Estimates, from a fitted model

For each compound: ML-estimated electrical resistivity [μΩ cm]; ML-estimated volume modulus [GPa]
LaSb3Mo, 90 87
La0.27Lu0.73As, 110 86
Pd3Al, 18 173
Cr2GeN, 80 172
Fe3SnN, 170 162
EuAs3Au, 190 59
Mn2PB2, 100 183
Ir2Pt4O, 41 292
Mn3Ir4O13, 45 254
Nb3Re3S11, 250 60
HoNi2Si2C, 47 155
Nd0.92La0.08Te, 60 59
LiIr3O, 38 242
NdIn4Ge2Au, 57 69
Ca6Zn4Pd13, 13 98
CdTi1.9C0.1, 90 108
Pnma Ca2LiFeSi2, 180 55
SrCu0.85Pt0.15Bi, 78 49.1
CeIn2Au, 61 76
Fe3Pb, 100 93
AuHfAl0.92Ru0.08C, 58 174
Mo3Rh2C, 80 305
Y2Ti3Si4, 73 113
CsRu2N6, 100 75